Estimated by a model fitted to DFT

{"formula": "monoclinic HfO2", "sg": "P21/c", "case": "Ti on Hf's site next to interstitial Co", "xc": "ML-estimated HSE06", "remark": "shallow levels aren't counted", "transition level above valence band (+1/0) [eV]": 3.42}
{"formula": "cubic Y2O3", "sg": "Ia-3", "case": "Nb on Y's site next to Si on Y's site", "xc": "estimated HSE06", "remark": "shallow levels aren't counted", "transition level above valence band (-2/-3) [eV]": 5.6}
{"formula": "zirconium orthosilicate", "sg": "I41/amd", "case": "complex of a C dopant on a Zr site and a Ba dopant on a Si site", "xc": "ML-predicted HSE06", "remark": "shallow levels aren't counted", "transition level above valence band (-2/-4) [eV]": 5.49}
{"formula": "dicopper oxide", "sg": "Pn-3m", "case": "complex of a Si dopant on a Cu site and a Ga dopant on a Cu site", "xc": "ML-estimated HSE06", "remark": "shallow levels aren't counted", "transition level above valence band (+1/0) [eV]": 1.46}
{"formula": "cubic gallium antimonide", "case": "complex of the Cl interstitial and a Na dopant on a Ga site", "xc": "surrogate HSE06", "remark": "shallow levels aren't counted", "transition level above valence band (0/-1) [eV]": 0.06}
{"formula": "zinc-blende cadmium telluride", "sg": "F-43m", "case": "complex of a Na dopant on a Cd site and a Be dopant on a Cd site", "xc": "ML-estimated HSE06", "binding energy (positive if they attract) (Fermi level at the valence band's top) [eV]": 0.13}
{"formula": "3C-silicon carbide", "sg": "F-43m", "case": "vacancy-assisted diffusion of substitutional N on C sites, triply positive", "xc": "estimated r²SCAN", "migration barrier [eV]": 4.66}
{"formula": "rhombohedral LaAlO3", "sg": "R-3c", "case": "Li on La's site next to Y on Al's site", "xc": "estimated HSE06", "binding energy (positive if they attract) (Li_La(+1) + Y_Al(0) → Li_La–Y_Al(+1)) [eV]": 1.17}
{"formula": "alpha-aluminium oxide", "sg": "R-3c", "case": "complex of the H interstitial and antisite Al on the O sublattice", "xc": "surrogate HSE06", "binding energy (positive if they attract) (Al_O(+5) + H_i(+1) → Al_O–H_i(+6)) [eV]": -1.48}
{"formula": "wurtzite aluminum nitride", "sg": "P63mc", "case": "complex of a Mn dopant on an Al site and a Ge dopant on an Al site", "xc": "ML-predicted HSE06", "binding energy (positive if they attract) (Ge_Al(+1) + Mn_Al(0) → Ge_Al–Mn_Al(+1)) [eV]": 0.06}
{"formula": "zinc-blende GaAs", "sg": "F-43m", "case": "Ga on As's site next to interstitial Cl", "xc": "ML-predicted HSE06", "binding energy (positive if they attract) (between neutral defects) [eV]": 1.56}
{"formula": "wurtzite beryllia", "sg": "P63mc", "case": "vacancy-assisted diffusion of substitutional C on O sites, doubly negative", "xc": "estimated r²SCAN", "migration barrier [eV]": 5.58}
{"formula": "hexagonal gallium(III) nitride", "case": "complex of a Hf dopant on a Ga site and a C dopant on a N site", "xc": "ML-estimated HSE06", "binding energy (positive if they attract) (C_N(-1) + Hf_Ga(+1) → C_N–Hf_Ga(0)) [eV]": 0.5}
{"formula": "zinc-blende indium(III) phosphide", "sg": "F-43m", "case": "complex of the C interstitial and an O dopant on a P site", "xc": "surrogate HSE06", "binding energy (positive if they attract) (Fermi level at mid-gap) [eV]": 1.3}
{"formula": "2H-tungsten diselenide", "case": "complex of a Hf dopant on a W site and a C dopant on a W site", "xc": "ML-estimated HSE06", "binding energy (positive if they attract) (Fermi level at the valence band's top) [eV]": 0.71}
{"formula": "c-silicon", "case": "complex of the vanadium interstitial and a substitutional S impurity", "xc": "surrogate HSE06", "binding energy (positive if they attract) (S_Si(0) + vanadium_i(0) → S_Si–vanadium_i(0)) [eV]": 1.65}